Surrogate-model predictions

surrogate r2SCAN+rVV10 predicts that I41md TaP(103) with an Im-3m W(100) overlayer has an interface separation energy of 4.42 J m⁻². surrogate r2SCAN+rVV10 predicts that Cmcm FeAl6(001) with a Pm-3m YbIn(100) overlayer has an interface separation energy of 2.31 J m⁻². surrogate r2SCAN+rVV10 gives P4/mmm SrNb4O6(001) with an I4/mmm In(101) overlayer an interface separation energy of 0.9 J m⁻². surrogate r2SCAN+rVV10 predicts that P4/mmm FePd(001) on Im-3m Nb(110) has an interface separation energy of 4.85 J m⁻². surrogate r2SCAN+rVV10 gives F-43m GaN(110) with a Pnma CaTiO3(001) overlayer an interface separation energy of 1.72 J m⁻². surrogate r2SCAN+rVV10 gives Pbam Ca2SnO4(010) with an Im-3m Nb(100) overlayer (remark: this method failed a lab check: work of separation) an interface separation energy of 3.51 J m⁻². surrogate r2SCAN+rVV10 predicts that Pm-3m YAg(100) on Fm-3m Ag(111) has an interface separation energy of 2.42 J m⁻². surrogate r2SCAN+rVV10 predicts that F-43m YNiBi(110) with an I41/amd MoB(001) overlayer (remark: this method failed a lab check: work of separation) has an interface separation energy of 2.68 J m⁻². surrogate r2SCAN+rVV10 gives R-3m CuInO2(01-12) with a Fm-3m K2PtCl6(111) overlayer an interface separation energy of 0.71 J m⁻². surrogate r2SCAN+rVV10 gives I4/mmm Mn2Au(110) on Fm-3m Ag(110) an interface separation energy of 1.97 J m⁻². surrogate r2SCAN+rVV10 gives P63/mcm Y5Si3(0001) on Im-3m Li(111) an interface separation energy of 1.58 J m⁻². surrogate r2SCAN+rVV10 gives F-43m VFeSb(100) with a Fm-3m NaCl(100) overlayer an interface separation energy of 0.71 J m⁻². surrogate r2SCAN+rVV10 predicts that Pm-3m BaMoO3(111) on Pm-3m TlBr(110) (remark: this method failed a lab check: work of separation) has an interface separation energy of 1.17 J m⁻². surrogate r2SCAN+rVV10 gives Au(001)/HfN(001) (remark: this method has passed no lab check, and failed one on pairs that react) a work of interfacial separation per unit area of 2.82 J m⁻². surrogate r2SCAN+rVV10 predicts that C2/c CaAl4O7(100) with a Fm-3m ScB12(111) overlayer (remark: this method failed a lab check: work of separation) has an interface separation energy of 1.41 J m⁻². surrogate r2SCAN+rVV10 gives Fm-3m GdSb(100) with a P63/mmc AuSn(0001) overlayer an interface separation energy of 1.79 J m⁻².